# Values estimated by a neural network (not first-principles results)

Calculations on a H interstitial in CaAg$_{2}$SiSe$_{4}$ in I222, #23 with ML-hybrid DFT (HSE06) (remark: further charges may be stable) yield a charge-state transition level (0/-) referenced to the VBM of 0.00 eV.
With ML-DFT (r2SCAN), we obtain for a (010) slab of lithium magnesium gallium selenide LiMgGaSe$_{3}$ in Cc, #9 a VBM depth below vacuum of 6.29 eV.